Estimates, from a fitted model

Each compound, then its ML-estimated elastic stiffness constant C44 [GPa]
S0.99Au0.01 | 7.8
Zr(RuO4)2 [P2_13] | 24.5
ErGaO3 | 94
Cu0.95Au0.05 | 74
As0.07F0.93 | 2.46
Er2ZnSe4 | 30.1
Y0.5Al1.5PbO4 | 45.0
Ba3SrRuO6 [R-3c] | 44.0
Tc2.9Fe0.98Co0.02 | 135